Machine-learning estimates, not calculations

beta-Si3N4, pair made of a C dopant on a Si site and a Zr dopant on a Si site by ML-estimated DFT-HSE06 → Eb for C(Si)^0 + Zr(Si)^0 ⇌ (C(Si)-Zr(Si))^0 (energy released on pairing) 0.73 eV
α-quartz SiO2 (P3221), pair made of a Si vacancy defect and vanadium at an interstitial site by estimated DFT-HSE06 → Eb for Vac(Si)^0 + vanadium(i)^+1 ⇌ (Vac(Si)-vanadium(i))^+1 (energy released on pairing) 5.83 eV
β-Ga2O3, pair made of a P dopant on a Ga site and H at an interstitial site by ML-predicted DFT-HSE06 → Eb for EF = Ev + Eg/2 (energy released on pairing) -0.47 eV
alpha-SnO (P4/nmm), pair made of a K dopant on a Sn site and a S dopant on an O site by ML-estimated DFT-HSE06 → Eb for EF = Ev + Eg/2 (energy released on pairing) 0 eV
h-BN, pair made of a C dopant on a B site and a Li dopant on a B site by ML-predicted DFT-HSE06 → Eb for C(B)^+1 + Li(B)^-2 ⇌ (C(B)-Li(B))^-1 (energy released on pairing) 2.78 eV
zinc-blende GaSb (F-43m), migration of the Ta interstitial, +1 charge state by ML-predicted DFT-r2SCAN → migration barrier 1.37 eV
rutile GeO2 (P42/mnm), Sn on Ge's site next to interstitial Ni by ML-DFT-HSE06 → Eb for Sn(Ge)^0 + Ni(i)^+2 ⇌ (Sn(Ge)-Ni(i))^+2 (energy released on pairing) -0.03 eV
zinc-blende InP (F-43m), pair made of a P-on-In antisite and C at an interstitial site by surrogate DFT-HSE06 → Eb for EF = Ev + Eg/2 (energy released on pairing) 1.64 eV
hexagonal GaN, pair made of a Sb dopant on a Ga site and Na at an interstitial site by ML-DFT-HSE06 → Eb for Sb(Ga)^+2 + Na(i)^+1 ⇌ (Sb(Ga)-Na(i))^+3 (energy released on pairing) -0.96 eV
zinc-blende CdTe (F-43m), migration of the P interstitial, +3 charge state by estimated DFT-HSE06 → migration barrier 1.03 eV
o-HfO2 (Pca21), pair made of a native O interstitial and vanadium at an interstitial site by ML-DFT-HSE06 (remark: shallow levels aren't counted) → charge-state transition level (+3/+1) referenced to the VBM 1.63 eV
4H-SiC, pair made of a Cl dopant on a C site and an O dopant on a C site by ML-DFT-HSE06 → Eb for Cl(C)^+2 + O(C)^+1 ⇌ (Cl(C)-O(C))^+3 (energy released on pairing) 0.76 eV
2H-MoS2 (P63/mmc), Ag on Mo's site next to Re on Mo's site by ML-predicted DFT-HSE06 → Eb for neutral defects (energy released on pairing) 1.17 eV
zinc-blende GaP (F-43m), pair made of a C dopant on a P site and a W dopant on a Ga site by estimated DFT-HSE06 → Eb for n-type limit, EF = Ec (energy released on pairing) -0.18 eV
HfZrO4 (Pc), La on Hf's site next to a vacancy of Zr, an ordered alloy by ML-DFT-HSE06 → Eb for La(Hf)^-1 + Vac(Zr)^-1 ⇌ (La(Hf)-Vac(Zr))^-2 (energy released on pairing) 0.66 eV
diamond (C), pair made of Mg on a lattice site and K at an interstitial site by ML-predicted DFT-HSE06 (remark: shallow levels aren't counted) → charge-state transition level (+1/0) referenced to the VBM 1.76 eV
wurtzite AlN (P63mc), pair made of a Hf dopant on an Al site and a Se dopant on a N site by ML-estimated DFT-HSE06 → Eb for Hf(Al)^0 + Se(N)^0 ⇌ (Hf(Al)-Se(N))^0 (energy released on pairing) 1.25 eV
cubic Y2O3, pair made of an Al dopant on an Y site and Cu at an interstitial site by ML-predicted DFT-HSE06 (remark: shallow levels aren't counted) → charge-state transition level (+3/+2) referenced to the VBM 0.62 eV
wurtzite BeO (P63mc), migration of the I interstitial, +3 charge state by estimated DFT-r2SCAN → migration barrier 2.77 eV
bixbyite In2O3 (Ia-3), migration of the Pd interstitial, +3 charge state by surrogate DFT-r2SCAN → migration barrier 1.38 eV
diamond-cubic Ge (Fd-3m), Te on Ge's site next to interstitial F by surrogate DFT-HSE06 → Eb for neutral defects (energy released on pairing) 1.54 eV
zinc-blende GaAs (F-43m), migration of the Hf interstitial, +4 charge state by ML-DFT-r2SCAN → migration barrier 2.11 eV
monoclinic InGaZnO4 (P2/m), pair made of a F dopant on an O site and a Ge dopant on an In site, chemically ordered alloy by ML-DFT-HSE06 → Eb for neutral defects (energy released on pairing) -0.33 eV
fluorite-type CaF2 (Fm-3m), migration of the Sn interstitial, neutral by surrogate DFT-r2SCAN → migration barrier 0.88 eV